Estimates for ideal, clean interfaces

compound; functional; remark; result
hexagonal YCu₅(101̄0)/cubic MgSe(100); ML-predicted r2SCAN+rVV10; this method failed a lab check: work of separation; separation work 1.21 J m-2
α-Al(111)/hexagonal ZrB₂(0001); ML-predicted r2SCAN+rVV10; -; separation work 3.63 J m-2
TiAl(101) deposited on O-terminated delafossite-structured PtCoO₂(0001); ML-predicted r2SCAN+rVV10; this method has passed no lab check, and failed one on pairs that react; ideal work of separation (W_sep) 4.74 J m-2
α-Co₂Si(101)/tetragonal K₂PtCl₄(100); ML-predicted r2SCAN+rVV10; this method failed a lab check: work of separation; separation work 0.4 J m-2
tetragonal CaHCl(001)/orthorhombic Bi₂GeO₅(100); ML-predicted r2SCAN+rVV10; -; separation work 0.57 J m-2
Pnma SrRuO3(010) on P-3m1 Sc2C(10-10); ML-predicted r2SCAN+rVV10; -; separation work 4.76 J m-2
cubic ScPt₃(100)/tetragonal K₂MgH₄(001); ML-predicted r2SCAN+rVV10; this method failed a lab check: work of separation; separation work 1.33 J m-2
orthorhombic Pd₃Te₂(010)/cubic Laves phase ZrW₂(110); ML-predicted r2SCAN+rVV10; -; separation work 3.95 J m-2
rhombohedral SrCN₂(011̄2)/cubic Si(100); ML-predicted r2SCAN+rVV10; -; separation work 1.03 J m-2
orthorhombic PdF₄(110)/orthorhombic Pb₂OClF(001); ML-predicted r2SCAN+rVV10; -; separation work 1.35 J m-2
cubic Ir(100)/cubic YIr₂(110); ML-predicted r2SCAN+rVV10; -; separation work 4.73 J m-2
CuAu(101) deposited on zircon-structured ZrSiO₄(100); ML-predicted r2SCAN+rVV10; this method failed a lab check: a work of adhesion's change between two substrates; ideal work of separation (W_sep) 0.75 J m-2
P4/mmm FePd(001) on Fm-3m MgS(100); ML-predicted r2SCAN+rVV10; this method failed a lab check: work of separation; separation work 1.28 J m-2
cubic AlAs(110)/orthorhombic LaRhO₃(001); ML-predicted r2SCAN+rVV10; -; separation work 2.62 J m-2
trigonal Te(101̄0)/monoclinic Li₃TaO₄(001); ML-predicted r2SCAN+rVV10; -; separation work 0.29 J m-2
Fm-3m Co2MnSi(110) on Fm-3m Co2FeAl(110); ML-predicted r2SCAN+rVV10; -; separation work 5.58 J m-2
orthorhombic MgB₄(101)/β-BeO₂H₂(001); ML-predicted r2SCAN+rVV10; -; separation work 1.34 J m-2
NaCl-type ErAs(100)/orthorhombic Sr₃P₄(110); ML-predicted r2SCAN+rVV10; this method failed a lab check: work of separation; separation work 0.86 J m-2
tetragonal Ba₂Nb₅O₉(001)/hexagonal CaIn₂P₂(101̄0); ML-predicted r2SCAN+rVV10; this method failed a lab check: work of separation; separation work 0.65 J m-2
hexagonal NdGa₂(0001)/cubic YB₁₂(100); ML-predicted r2SCAN+rVV10; -; separation work 3.11 J m-2
rhombohedral perovskite LaCuO₃(101̄4)/cubic YB₁₂(110); ML-predicted r2SCAN+rVV10; -; separation work 4.46 J m-2
Ni(111) deposited on rock salt-structured TaC(110); ML-predicted r2SCAN+rVV10; this method has passed no lab check, and failed one on pairs that react; ideal work of separation (W_sep) 4.65 J m-2
Au(001) deposited on FeB-structured TiB(210); ML-predicted r2SCAN+rVV10; this method has passed no lab check, and failed one on pairs that react; ideal work of separation (W_sep) 3.22 J m-2
TiAl3-type NbGa₃(101)/cubic BN(110); ML-predicted r2SCAN+rVV10; this method failed a lab check: work of separation; separation work 1.53 J m-2